Learned estimates of DFT results for possibly hypothetical materials (not calculations):

CdSb [P63/mmc] was studied in ML-DFT (r2SCAN), where its G-modulus equals 15.9 GPa.